Neural-network predictions for known or invented materials (not calculations):

Within ML-DFT (r2SCAN), HfNi2Si2 deposited on InGaP2(001) is found to have an interface energy of 0.68 J/m².
Within ML-DFT (r2SCAN), PtSn4 deposited on GaN(000-1) is found to have an interface energy of 1.38 J/m².
Within ML-DFT (r2SCAN), Sc3In deposited on AlN(0001) is found to have an interface energy of 0.50 J/m².
K deposited on β-Ga2O3(100) was studied in ML-DFT (r2SCAN), where its interface energy equals -1.24 J/m².